Estimates, from a fitted model

# ML-estimated refraction index; ML-estimated melting temperature [K]
Tl2KTiF6 (Fm-3m): 1.67, 862
CrGaO3 (Pnma): 2.21, 2155
Cd(YH₃)₂Cl₂: 2.08, 860
Ba₅Fe₃F₁₉: 1.54, 1124
Sr3MoS6 (R-3): 2.54, 1428
Ba2NaCrS4: 2.31, 1530
LaGa₀.₅Fe₀.₅O₃: 2.25, 1942
rhombohedral Zr₃Mo₂(SrO₃)₅ (R3m, #160): 2.14, 2336
rhombohedral K₃LiMo₂H₁₂O₁₄ (R3c, #161): 1.60, 577
CsY(TeO₃)₂: 1.87, 1223
K3Fe0.85Co0.15C6N6: 1.58, 682
Bi₀.₈Ga₀.₂CoO₃: 2.56, 1334
Tb₄La₄Te₁₃CrCl: 3.51, 1560
RbBrS₄: 2.04, 523
Rb₂LaPrI₂O₉: 1.83, 1327
NaKMo₃O₁₀: 1.91, 937
Sr₄NdB₃O₁₀: 1.74, 1814
CrSbP₂O₇: 1.84, 1163
Ba2Nb2O7: 2.13, 1748
YbTiN3: 3.28, 1991
RbYO2: 1.84, 2135
SeTe2: 4.69, 655
P2Se2O3: 1.88, 518
F2: 1.41, 78.0